Values estimated by a neural network for known or invented materials (not calculations)

With ML-r²SCAN+U, we obtain for SrCa7Mn5Ti3O23 (space group #1) a compression modulus of 172 GPa.
With ML-r2SCAN, we obtain for the (102) surface of MnGa3 (space group P4/mmm) a surface energy of 0.87 J/m².
With ML-r²SCAN with HSE06's shift, we obtain for glassy Si0.81Y0.19O0.97N0.62 (remark: a learned potential made the glass; this method failed a lab check) an estimated Tauc gap energy E_T of 4.94 eV.
With ML-r²SCAN+rVV10, we obtain for RuAl (100)/MoSe2 (0001) (remark: this method failed a lab check) a work of separation of 1.99 J/m².
Calculations on Nb3Sn on SiGe(001) with ML-r²SCAN with HSE06 band edges (remark: this method failed a lab check) yield an E_c − E_F at the interface of 0.55 eV.
With ML-r2SCAN, we obtain for the (21-30) facet of AlWFe4 (space group #186) a workfunction of 4.25 eV.
Calculations on the In0.3125Ga0.6875As/AlAs interface on AlAs0.875Sb0.125(001) with ML-HSE06 with spin–orbit coupling (remark: this method failed a lab check) yield a conduction band discontinuity ΔE_c (positive if higher in AlAs) of 0.47 eV.
Calculations on ZnSb (100)/Pt (100) with ML-r²SCAN+rVV10 (remark: this method failed a lab check) yield a work of separation of 3.18 J/m².